Read every value below as a machine-learned estimate of what the stated method would give, not as a calculation or measurement. Some random noise has been added.

The ML-predicted r²SCAN result for the interface segregation energy of the B-on-Si substitution at the interface of Si (001) with an overlayer of a-Hf₀.₆Mg₀.₄O₁.₆ (remark: an idealized interface; a learned potential made the glass) is -0.32 eV.
The value we adopt for the ML-predicted r2SCAN+rVV10 relaxed work of separation (cost per unit area of detaching the film, with the impurity on the more favourable face) of a layer of In (101) on a substrate of Al-terminated Ti₂AlN (0001) (211 MAX type) with an amount of H equivalent to 1.14 ML sandwiched between them (remark: this method has passed no lab check, and failed one on pairs that react) is about 0.9 J m⁻².
The ML-predicted r2SCAN+rVV10 data give the work of separation after relaxation for Co (0001) deposited over Zr at 7.1 atoms per nm² on In₂O₃ (011̄2) (corundum structure) (remark: this method failed a lab check: a work of adhesion's change between two substrates) as about 3.04 J m⁻².
In the ML-predicted r2SCAN+rVV10 description of W (110) in contact with B-terminated ScB₂ (112̄1) (aluminium diboride type) across an interface containing 7.2 atoms/nm² of Mg (remark: this method has passed no lab check, and failed one on pairs that react), the relaxed interfacial work of separation is 2.0 J m⁻².
Method: ML-predicted HSE06; property: association energy (neutral defects, energy released on pairing); structure: Cd on Ge's site next to interstitial Cl in diamond-cubic Ge (Fd-3m); value: 1.0 eV.
Evaluating the relaxed film-substrate work of separation for the interface between Ga (010) and ThO₂ (110) (fluorite type) containing 10.9 atoms/nm² of B (remark: this method failed a lab check: a work of adhesion's change between two substrates) with ML-predicted r2SCAN+rVV10 gives 1.3 J m⁻².
The segregation energy per atom (most stable interface position minus a position inside the semiconductor) that ML-predicted r²SCAN assigns to a single Mo interstitial at the interface between Re and SiGe (001) (remark: an idealized interface) is -2.78 eV.
For the defect in Si made by adding the Cr_i defect to the vacancy-centred As4V cluster (remark: all defects neutral), the interstitial trapping energy expected from ML-predicted HSE06 is 1.5 eV.
In the ML-predicted HSE06 description of the (Pt_Si + Sc_Si) complex in zinc-blende SiGe (compositionally ordered alloy), the binding energy (positive if they attract) (between neutral defects) is 0.57 eV.
We consider one vanadium atom in an interstitial position located at the Si (110)/CoSi boundary (remark: an idealized interface), for which the ML-predicted r²SCAN interfacial segregation energy (energy at the preferred interface site, taking the semiconductor interior as zero) is about -2.80 eV.
Here the binding energy of the complex (neutral pair from neutral constituents, positive if bound) for the O–N complex (O_{N}–N_{i}) in beta-Si3N4 is given by ML-predicted HSE06 as 3.0 eV.
The short answer is that the ML-predicted HSE06 binding energy (positive if they attract) (between neutral defects) for rhenium at the cerium position paired with strontium at the cerium position (Re(Ce)–Sr(Ce)) in ceria (CeO2) is about 1.3 eV.
System: the (Bi(O)–S(O)) defect complex in alpha-aluminium oxide; functional: ML-predicted HSE06; E_bind for neutral pair from neutral constituents (positive means attraction): -0.2 eV.
The entry for the HfN (rock salt)/Si (111) heterointerface hosting an interstitial vanadium atom (remark: an idealized interface) records the ML-predicted r²SCAN minimum segregation energy (interface minus semiconductor interior, at the most favourable site) as -1.30 eV.
We report the ML-predicted r²SCAN segregation energy per atom (most stable interface position minus a position inside the semiconductor) for a single Hf interstitial at the plane of contact between YH₂ and Si (001) (remark: an idealized interface) as -1.6 eV.
At the ML-predicted r²SCAN level, the segregation energy (negative when the best interface site is more stable than a site inside the semiconductor) for a single Se atom replacing Si placed at the Y₅Ge₃ (Mn5Si3 type)-on-Si (111) interface (remark: an idealized interface) is -3.3 eV.
